Rough figures, taken from calculations and perturbed at random.

In the approximate HSE06 hybrid DFT description of magnesium interstitial migration in β-N4Si3 (q = +2), the migration barrier (along [0 0 1]) is 0.1 eV.
The migration barrier (along [0 0 1]) that approximate r2SCAN meta-GGA assigns to tungsten interstitial migration in rutile GeO2 (q = +6) (remark: r2SCAN's barrier changed by -0.87 eV from the smaller supercell to the larger, so it may not be converged in the cell's size; In r2SCAN a form with the displaced host atom further from the guest, or the host further rearranged, lies up to 0.9 eV below the lowest compact form) is about 1.59 eV.
For the migration barrier (along [0 0 1]) of zirconium interstitial migration in polar orthorhombic HfO2 (q = +4) (remark: r2SCAN's barrier changed by +0.48 eV from the smaller supercell to the larger, so it may not be converged in the cell's size), approximate HSE06 hybrid DFT yields about 2.4 eV.
Based on approximate r2SCAN meta-GGA, the migration barrier (in all three dimensions) for silver interstitial migration in anatase O2Ti (q = +1) is estimated at about 0.5 eV.
The short answer is that the approximate HSE06 hybrid DFT migration barrier (along [0 0 1]) for chlorine interstitial migration in rutile O2Sn (q = -1) is about 0.1 eV.
The entry for germanium interstitial migration in zircon-type O4SiZr (q = +4) (remark: r2SCAN's barrier changed by +0.51 eV from the smaller supercell to the larger, so it may not be converged in the cell's size) records the approximate r2SCAN meta-GGA migration barrier (along [0 0 1]) as about 0.56 eV.
The table lists the approximate r2SCAN meta-GGA migration barrier (in all three dimensions) for Te migration by the vacancy mechanism in GaAs (F-43m, zinc-blende, on As's site, paired with a vacancy of As, charge +2) (remark: The guest and the vacancy have formal charges of one sign, so they may repel, and be kept together only by the definition; The lowest form's or the saddle's largest moves, in the smaller cell and then in HSE06, add up to over 0.8 Å, so HSE06's value is less sure) as about 3.2 eV.
For the chlorine–vacancy pair moving on the oxygen sublattice in bixbyite O3Y2 (q = +1) (remark: At the highest saddle the closed shell isn't the lowest electronic state; If the spin changes on the way, to 2 unpaired electrons, the barrier in r2SCAN could be as low as 2.29 eV), approximate HSE06 hybrid DFT gives the migration barrier (in all three dimensions) as 2.5 eV.
Note that the approximate HSE06 hybrid DFT migration barrier (within the (0 0 1) plane) for lithium interstitial migration in corundum Al2O3 (q = +1) is 2.93 eV.
With the approximate HSE06 hybrid DFT functional, the migration barrier (within the (0 0 1) plane) for tantalum interstitial migration in wurtzite BeO (q = +5) (remark: r2SCAN's barrier changed by +0.32 eV from the smaller supercell to the larger, so it may not be converged in the cell's size; In r2SCAN another form that isn't compact lies up to 0.2 eV below the one that the barrier counts from) works out to about 2.5 eV.
The migration barrier (along [1 0 0]) obtained with approximate r2SCAN meta-GGA for bromine interstitial migration in polar orthorhombic HfO2 (q = +1) is about 1.4 eV.
The approximate r2SCAN meta-GGA number for the migration barrier (within the (0 0 1) plane) of Na migration by the vacancy mechanism in ZnO (P63mc, wurtzite, on Zn's site, paired with a vacancy of Zn, charge -3) (remark: The guest and the vacancy have formal charges of one sign, so they may repel, and be kept together only by the definition) is about 0.78 eV.
Approximate r2SCAN meta-GGA puts the migration barrier (in all three dimensions) for Hf migration by the interstitial mechanism in Y3Al5O12 (Ia-3d, garnet, charge +2) at 2.18 eV.
The approximate r2SCAN meta-GGA data give the migration barrier (in all three dimensions) for nitrogen interstitial migration in AlAs (q = 0, unpaired electrons: 1) as 2.01 eV.
What does approximate HSE06 hybrid DFT give for the migration barrier (in all three dimensions) of antimony interstitial migration in MgO (q = +5) (remark: 1 of the search's elastic bands or relaxations gave no result, which could hide a lower path; In r2SCAN another form that isn't compact lies up to 0.5 eV below the one that the barrier counts from)? 3.36 eV.
We consider nitrogen interstitial migration in orthorhombic F3Y (q = -3) (remark: r2SCAN's barrier changed by +0.31 eV from the smaller supercell to the larger, so it may not be converged in the cell's size), for which the approximate r2SCAN meta-GGA migration barrier (along [0 0 1]) is about 1.76 eV.
The approximate HSE06 hybrid DFT result for the migration barrier (within the (0 0 1) plane) of the zirconium–vacancy pair moving on the yttrium sublattice in rhombohedral FOY (q = -2) (remark: In r2SCAN the search met a form with two or more host atoms on other elements' sites, 3.0 eV under the path's top) is about 2.9 eV.
Property: migration barrier (along [0 0 1]); system: argon interstitial migration in rutile O2Sn (q = 0); approximate HSE06 hybrid DFT value: 0.4 eV.
